Estimated by a model fitted to DFT

We ran surrogate r2SCAN on As(i), q = 0 in silicon and found that its migration energy is 0.26 eV.